Estimated by a model fitted to DFT

When the interstitial W atom in charge state 0 in ZnSe (zinc-blende) is calculated with surrogate r2SCAN, the long-range migration barrier is 1.1 eV.
We ran estimated HSE06 on Fe at an Al site beside substitutional Be on the Al sublattice in α-Al2O3 and found that its pair binding energy (Be_Al(-1) + Fe_Al(-1) → Be_Al–Fe_Al(-2)) is -0.3 eV.
When the nearest-neighbour pair of K occupying one Sn site and a single C atom replacing O in litharge-type SnO is calculated with estimated HSE06 (remark: shallow levels aren't counted), the (+3/0) level measured from the valence band maximum is 0.59 eV.
When As on N's site next to a vacancy of N in wurtzite AlN is calculated with surrogate HSE06, the reaction energy gain for As_N(+1) + v_N(+2) → As_N–v_N(+3) is 0.44 eV.
We ran surrogate HSE06 on the first-neighbour pair formed by a vacancy on the O sublattice and Cu substituting for Sr in tetragonal SrTiO3 (remark: shallow levels aren't counted) and found that its transition level above valence band (+2/+1) is 1.05 eV.
We ran ML-estimated HSE06 on the Mo_Ga-Sn_Ga complex in β-Ga2O3 (C2/m) and found that its charge-neutral pair binding energy is -0.03 eV.
When the Cd interstitial carrying total charge 0 in BN (F-43m) (zinc-blende) is calculated with ML-HSE06, the hopping barrier for long-range diffusion is 1.4 eV.
We ran ML-predicted HSE06 on Co_int with charge +3 in SiC (4H) and found that its diffusion barrier is 3.15 eV.
We ran estimated HSE06 on zinc on the scandium site beside nitrogen in place of one oxygen atom in bixbyite Sc2O3 and found that its fixed-charge binding energy for N_O(+4) + Zn_Sc(-1) → N_O–Zn_Sc(+3) is 2.56 eV.
We ran ML-predicted HSE06 on the As-on-O substitution with interstitial Ni as its nearest neighbour in rutile SnO2 (remark: shallow levels aren't counted) and found that its E(+7/+5) − E_VBM is 0.38 eV.
When the first-neighbour pair formed by Br at a site normally held by O and the Sn_Zn substitutional defect in InGaZnO4 (P2/m) (an ordered alloy) is calculated with ML-estimated HSE06, the binding energy with the Fermi level at mid-gap is -0.96 eV.
We ran ML-predicted HSE06 on substitutional Mg on the Ga site immediately neighbouring a single Hf atom replacing Ga in zinc-blende GaAs and found that its reaction energy gain for Hf_Ga(+1) + Mg_Ga(-1) → Hf_Ga–Mg_Ga(0) is 0.31 eV.
When Ta_i with charge +3 in HfSiO4 (zircon-type) is calculated with estimated r2SCAN, the long-range migration barrier is 0.63 eV.
When In hopping via vacancies in Ir (Fm-3m) (fcc, on Ir's site, paired with a vacancy of Ir) is calculated with estimated r2SCAN, the migration barrier is 2.71 eV.
We ran ML-DFT-r2SCAN on migration of the vanadium interstitial in polar orthorhombic HfO₂ (q = +3) and found that its migration barrier is 2.5 eV.
We ran ML-HSE06 on the Be_i-Cl_i pair in 2H-WS2 (P63/mmc) and found that its charge-neutral pair binding energy is 1.06 eV.